crystal  theory  interface spacing [Å]
interface between Ba(110) and MoO$_{2}$(100)  ML-r2SCAN+rVV10  1.62
Sn(100) on N-ended Ti3AlN(001) (antiperovskite structure)  ML-r2SCAN+rVV10  2.29
interface between Pt$_{3}$Sn(111) and YOF(0001)  ML-r2SCAN+rVV10  2.65
interface between Pt(001) and MoN(10$\bar{1}$0)  ML-r2SCAN+rVV10  1.67
Tl(0001) on Y2O3(110) (bixbyite structure)  ML-r2SCAN+rVV10  2.66
Zn(0001) on ThO2(110) (fluorite structure)  ML-r2SCAN+rVV10  2.71
interface between Mg(0001) and TeO$_{2}$(100)  ML-r2SCAN+rVV10  1.17
interface between Ni(111) and VSi-terminated V$_{3}$Si(001)  ML-r2SCAN+rVV10  1.76